Estimates for ideal, clean interfaces

{"formula": "P63/mmc Mo2GaC (0001)/P63mc CdS (0001)A interface", "xc": "estimated r2SCAN+rVV10", "remark": "this method failed a lab check: work of separation", "ideal work of separation [J m-2]": 2.65}